# Surrogate-model predictions for known or invented materials (not simulated directly)

Within an ML model of the study of a defect (r2SCAN, against HSE06's band edges, with one trapped carrier's self-interaction removed), a Cu interstitial in barium pentatitanate (P21/c) (remark: further charges may be stable) is found to have an energy of formation of the defect with the Fermi energy at the gap centre, in the growth limit that favours it of -0.10 eV. Within ML-r2SCAN+rVV10 with HSE06 band edges, I41md NbP(001) on P63/mmc YSF(10-10) (remark: this method failed a lab check) is found to have a barrier height Φ_Bn of 0.79 eV. Within ML-r2SCAN with HSE06 band edges, a VPd3/InAlP2(001) stack (remark: this method failed a lab check) is found to have a barrier height Φ_Bn of 1.15 eV. Y6Mg2InSn (Pm-3m) was studied in ML-r2SCAN, quasi-harmonic to first order, where its direction-averaged linear expansion coefficient α_L(300 K) computed with the r2SCAN functional equals 11.3 10⁻⁶/K. A Cr-on-Ga substitution in ordered In0.25Ga0.75N (Cm) was studied in an ML model of the study of a defect (r2SCAN, against HSE06's band edges) (remark: further charges may be stable), where its energy of formation of the defect with the Fermi energy at the gap centre, in the growth limit that favours it equals 0.50 eV. Se vacancy in Cs2CoSe2 (Ibam) (in the growth that favours it most) was studied in ML-r2SCAN with HSE06 band edges (remark: further charges may be stable), where its E_form (E_F at midgap) equals 1.60 eV. monolayer MoSi2N4 on As(0001) was studied in ML-r2SCAN+rVV10, where its unrelaxed W_sep equals 0.26 J m⁻². Within ML-r2SCAN+U, the KMnVCrO6 (001) surface (P-4m2) (from the bulk band edges) is found to have an ionization potential of 3.33 eV. CeVO4Cl (C2/m) (at 300 K) was studied in ML-r2SCAN meta-GGA, where its κ_lat without phonon-isotope scattering equals 2.64 W/(m K). Within ML-r2SCAN+rVV10, the LiGe2N3 (110) surface (Cmc21) is found to have an ionization potential of 5.96 eV. Within ML-DD-RSH-CAM, a N vacancy in CaMg3SiN4 (I41/a) (remark: further charges may be stable) is found to have a (+/0) CTL above the VBM of 3.99 eV. 1T-TaSe2/SnO monolayer was studied in ML-r2SCAN+rVV10 with HSE06 band edges (remark: this method failed a lab check), where its barrier height Φ_Bn equals 2.66 eV. Within ML-r2SCAN meta-GGA, Sc4Ni2RhZn (R-3m) is found to have an E_f of -0.58 eV/atom. BaMn2TiSi2O10 (P21/m) was studied in ML-r2SCAN+U, where its predicted electronic band gap equals 1.52 eV. TiAs2O7 (R-3) was studied in ML-r2SCAN+U, where its static ε_r equals 14.9. Within ML-r2SCAN meta-GGA, the Y3Fe9Si4Ge (211) surface (Pnnm) is found to have a vacuum work function of 3.83 eV.